Surrogate-model predictions

ML-predicted r2SCAN+rVV10 gives Cmcm Pd3S(001) on Ia-3 Y2O3(110) (remark: this method failed a lab check: work of separation) a work per unit area to separate the interface into two free surfaces of 1.5 J m⁻².

ML-predicted r2SCAN+rVV10 predicts that the FeB-type ZrGe (010)/TiO2 (101) (I4_1/amd) interface (remark: this method failed a lab check: work of separation) has a work per unit area to separate the interface into two free surfaces of 1.6 J m⁻².

ML-predicted r2SCAN+rVV10 predicts that P6/mmm YCu5(11-21) on P3121 Te(10-10) (remark: this method failed a lab check: work of separation) has a work per unit area to separate the interface into two free surfaces of 1.9 J m⁻².

ML-predicted r2SCAN+rVV10 gives the tetragonal Nb5Si3 (100)/cubic Sr3SnO (100) interface a work per unit area to separate the interface into two free surfaces of 2.1 J m⁻².

ML-predicted r2SCAN+rVV10 predicts that Fm-3m Ca(111) on P-3m1 TiSe2(0001) has a work per unit area to separate the interface into two free surfaces of 2 J m⁻².

ML-predicted r2SCAN+rVV10 gives Ce(001) on YPO4(100) (zircon structure) (remark: this method failed a lab check: a work of adhesion's change between two substrates) a reversible work per unit area to separate the interface into two free surfaces of 1.2 J m⁻².

ML-predicted r2SCAN+rVV10 gives the monoclinic TaSe3 (001)/orthorhombic Si2N2O (110) interface (remark: this method failed a lab check: work of separation) a work per unit area to separate the interface into two free surfaces of 0.5 J m⁻².

ML-predicted r2SCAN+rVV10 predicts that the NaCl-type TbAs (100)/trigonal BaZnO2 (01-12) interface (remark: this method failed a lab check: work of separation) has a work per unit area to separate the interface into two free surfaces of 1.3 J m⁻².